Machine-learning estimates, not calculations

{"compound": "tetragonal AuI(001) covered by tetragonal TaMoN(001)", "method": "estimated r²SCAN+rVV10", "remark": "this method failed a lab check: work of separation", "work of separation [J/m²]": 0.65}
{"compound": "rhombohedral Ni3C(10-14) covered by fcc Pt(110)", "method": "estimated r²SCAN+rVV10", "work of separation [J/m²]": 4.3}
{"compound": "cubic Cu3Au(110) covered by cubic Sc3InN(110)", "method": "estimated r²SCAN+rVV10", "work of separation [J/m²]": 2.93}
{"compound": "Pm-3m TbHg(110) on I-43m Pd16S7(110)", "method": "estimated r²SCAN+rVV10", "work of separation [J/m²]": 3.15}
{"compound": "TiO2(112) (I4_1/amd) covered by cubic LaS(100)", "method": "estimated r²SCAN+rVV10", "remark": "this method failed a lab check: work of separation", "work of separation [J/m²]": 1.43}
{"compound": "orthorhombic LiC(101) covered by cubic NaCl(100)", "method": "estimated r²SCAN+rVV10", "work of separation [J/m²]": 0.42}
{"compound": "half-Heusler TaRuSb(110) covered by cubic CoSi(111)", "method": "estimated r²SCAN+rVV10", "remark": "this method failed a lab check: work of separation", "work of separation [J/m²]": 3.49}
{"compound": "Cmcm CaAg(111) on Fm-3m MgO(100)", "method": "estimated r²SCAN+rVV10", "remark": "this method failed a lab check: work of separation", "work of separation [J/m²]": 0.54}
{"compound": "cubic Li2Te(111) covered by cubic AlP(111)A", "method": "estimated r²SCAN+rVV10", "work of separation [J/m²]": 0.74}
{"compound": "tetragonal WB(001) covered by α-MoGe2(001)", "method": "estimated r²SCAN+rVV10", "work of separation [J/m²]": 3.42}
{"compound": "hexagonal Be(0001) covered by cubic LaNi2(111)", "method": "estimated r²SCAN+rVV10", "work of separation [J/m²]": 2.65}
{"compound": "P42/mnm RuO2(101) on I-42d CdSnP2(110)", "method": "estimated r²SCAN+rVV10", "remark": "this method failed a lab check: work of separation", "work of separation [J/m²]": 1.21}